Predictions of a model fitted to DFT for known or invented materials (not first-principles results)

| crystal | theory | remark | unrelaxed work of separation [J/m^2] |
|---|---|---|---|
| Ba3Cr electrode on a-SiO2 | ML-DFT-r2SCAN | a learned potential made the glass | 2.92 |